Estimated by a model fitted to DFT

[ML-r²SCAN+rVV10] cubic LaNi2(110) deposited on hexagonal AlN(10-10) (remark: this method failed a lab check: work of separation): interface separation energy = 2.26 J/m2
[ML-r²SCAN+rVV10] cubic YPo(100) deposited on bcc Li(111): interface separation energy = 0.67 J/m2
[ML-r²SCAN+rVV10] C15 ZrW2(111) deposited on trigonal BeF2(10-11) (remark: this method failed a lab check: work of separation): interface separation energy = 1.18 J/m2
[ML-r²SCAN+rVV10] hexagonal AuSn(10-10) deposited on hexagonal HfB2(10-11): interface separation energy = 1.92 J/m2
[ML-r²SCAN+rVV10] rhombohedral Y2C(0001) deposited on fcc Ac(111): interface separation energy = 1.61 J/m2
[ML-r²SCAN+rVV10] L12 Ni3Si(110) deposited on cubic V3Ge(110): interface separation energy = 6.3 J/m2
[ML-r²SCAN+rVV10] cubic YZn(100) deposited on cubic NiAl(110): interface separation energy = 2.78 J/m2
[ML-r²SCAN+rVV10] monoclinic Pt6Si5(001) deposited on hexagonal Ta3AlC2(0001): interface separation energy = 4.45 J/m2
[ML-r²SCAN+rVV10] cubic TiNiSn(110) deposited on tetragonal SrS2(112): interface separation energy = 2.28 J/m2
[ML-r²SCAN+rVV10] fcc Co(110) deposited on orthorhombic PtGe2(101): interface separation energy = 3 J/m2
[ML-r²SCAN+rVV10] bcc Cs(111) deposited on paraelectric BaAl2O4(0001) (remark: this method failed a lab check: work of separation): interface separation energy = 0.63 J/m2
[ML-r²SCAN+rVV10] tetragonal MnAl(001) deposited on tetragonal Nb21S8(110): interface separation energy = 3.69 J/m2
[ML-r²SCAN+rVV10] film of TiN(001) on LiYF4(101) (remark: this method failed a lab check: a work of adhesion's change between two substrates): work of interfacial separation per unit area = 0.58 J/m2
[ML-r²SCAN+rVV10] tetragonal Ir3Si(001) deposited on tetragonal PrOI(001) (remark: this method failed a lab check: work of separation): interface separation energy = 0.57 J/m2
[ML-r²SCAN+rVV10] I-4 ZnGa2Te4(100) on P42/mnm GeO2(110): interface separation energy = 0.23 J/m2
[ML-r²SCAN+rVV10] monoclinic HfTe3(001) deposited on orthorhombic Zr3AlN(001): interface separation energy = 1.99 J/m2
[ML-r²SCAN+rVV10] Fm-3m ThSe(100) on I4/mcm Mo5Si3(100): interface separation energy = 2.85 J/m2
[ML-r²SCAN+rVV10] rhombohedral Ni3S2(10-11) deposited on WC-type MoP(0001): interface separation energy = 3.54 J/m2
[ML-r²SCAN+rVV10] orthorhombic Sr3GeO(010) deposited on rhombohedral B(01-12): interface separation energy = 2.36 J/m2
[ML-r²SCAN+rVV10] tetragonal BaSrTi2O6(100) [perovskite (110)] deposited on C-type Pr2O3(110): interface separation energy = 1.72 J/m2
[ML-r²SCAN+rVV10] P63/mmc Tl(0001) on P63/mmc Re(10-10): interface separation energy = 2.25 J/m2
[ML-r²SCAN+rVV10] Im-3m Ta(110) on Fm-3m Pd(111): interface separation energy = 5.5 J/m2
[ML-r²SCAN+rVV10] film of Pd(111) on Si2N2O(010) (remark: this method failed its lab check): work of interfacial separation per unit area = 2.13 J/m2
[ML-r²SCAN+rVV10] cubic ZrRu(110) deposited on Heusler Co2FeSi(110): interface separation energy = 4.32 J/m2